# Values estimated by a neural network for possibly hypothetical materials

crystal; space group; system; functional; remark; result
amorphous In57Ga29Ta14 oxide; -; -; ML-r2SCAN+rVV10; a learned potential made the glass; mass per unit volume 6.7 g/cm3
Ba4ZrIr2O12; R-3m; at 300 K; ML-r2SCAN meta-GGA; -; lattice thermal conductivity κl in the absence of isotopic disorder 2.9 W/(m·K)
CoPY; I41md, no. 109; neutral V_P defect, P-rich; ML-r2SCAN+rVV10; -; defect formation energy 4.2 eV
amorphous Lu64Si36 oxide; -; -; ML-r2SCAN meta-GGA; a learned potential made the glass; DC dielectric constant 11
amorphous Ge16As4Sb6Se74 (at.%); -; -; an ML model of a learned potential; -; density (d) 4.2 g/cm3
Ba2CuMn2; Immm, no. 71; -; ML-r2SCAN meta-GGA; -; modulus of rigidity (G) 12 GPa
amorphous SiO2–Y2O3–Al2O3 (63 mol% SiO2, 28.1 mol% Y2O3, 8.9 mol% Al2O3); -; -; ML-r2SCAN+rVV10; a learned potential made the glass; formation energy per atom (E_form) -3.4 eV atom⁻¹
MnO4Ti; Pmn21, no. 31; -; ML-HSE06, on the structure from r2SCAN+U; -; ε∞ 6.8
NiSi2 (111)/monolayer PtTe2 junction; -; -; ML-r2SCAN+rVV10; -; Wad (unrelaxed) 0.8 J m-2
Pr2O2Se (01-11) deposited on Si (110); -; -; ML-r2SCAN+rVV10 with HSE06 band edges; 4f levels left out; valence band offset ΔEv (positive if lower in Si) -1.4 eV
Ba2NiO6V; Fm-3m, no. 225; -; ML-r2SCAN+U; -; estimated energy band gap 0.0 eV
Co4InO8; C2/m, no. 12; -; ML-r2SCAN+U; -; average electron effective mass 9 m₀